According to ML-r2SCAN+rVV10, C12H12MoGe8 (P312) has a mean electron mass of 1.5 m_e.
According to ML-r2SCAN, trigonal CdZn4O5 (P3m1) has a mean electron mass of 0.17 m_e.
At the ML-r2SCAN+U+rVV10 level, monoclinic K2ZrBr2Cl2 (P2_1) shows a mean electron mass of 3 m_e.
At the ML-HSE06 with spin-orbit coupling where it matters, over all directions level, monoclinic Rb2MgNiAu2O6 (C2/m) shows a mean electron mass of 1.2 m_e.
At the ML-r2SCAN+U level, orthorhombic Pb5Zr5O14 (F222) shows a mean electron mass of 0.6 m_e.
According to ML-r2SCAN, tetragonal RbKCdF4 (I4mm) has a mean electron mass of 0.5 m_e.
At the ML-r2SCAN+rVV10 level, NaCaLaCl6 (P-31c) shows a mean electron mass of 33 m_e.
According to ML-r2SCAN+U, monoclinic MnF3 (C2/c) has a mean electron mass of 1.8 m_e.
According to ML-r2SCAN, rhombohedral Ca3V5O12 (R-3c) has a mean electron mass of 9 m_e.
According to ML-r2SCAN, tetragonal Ca4MgO5 (I4) has a mean electron mass of 0.6 m_e.
At the ML-r2SCAN+rVV10 level, monoclinic Na2InIrS4 (P2/c) shows a mean electron mass of 0.7 m_e.
At the ML-r2SCAN+rVV10 level, triclinic C22H16Ni2O (P1) shows a mean electron mass of 6 m_e.
At the ML-r2SCAN+rVV10 level, rhombohedral FrGeCl3 (R3m) shows a mean electron mass of 0.4 m_e.
At the ML-r2SCAN level, cubic Pr2Ni2O7 (Fd-3m) shows a mean electron mass of 0.7 m_e.
According to ML-r2SCAN, monoclinic Rb5TaO5 (C2/c) has a mean electron mass of 0.5 m_e.
At the ML-r2SCAN level, SrB12H12 (C2/c) shows a mean electron mass of 0.8 m_e.
According to ML-r2SCAN, Zn3GaAs3 (Pnma) has a mean electron mass of 0.18 m_e.
According to ML-r2SCAN+rVV10, orthorhombic Fr4IBr3 (Cmmm) has a mean electron mass of 0.3 m_e.
At the ML-r2SCAN+rVV10 level, monoclinic K2BeSiS4 (P2/c) shows a mean electron mass of 0.9 m_e.
According to ML-r2SCAN, monoclinic NaSrB5O9 (P2_1/c) has a mean electron mass of 0.6 m_e.
According to ML-r2SCAN+rVV10, tetragonal Li2Ce2SeS3 (P4_2/nmc) has a mean electron mass of 1.0 m_e.
At the ML-r2SCAN+rVV10 level, orthorhombic H26C23Br2O5 (Pmn2_1) shows a mean electron mass of 10 m_e.
At the ML-r2SCAN+rVV10 level, tetragonal RbTlCaCl4 (I4mm) shows a mean electron mass of 0.9 m_e.
At the ML-r2SCAN level, Ho6Sn6Se14S7 (P2) shows a mean electron mass of 0.3 m_e.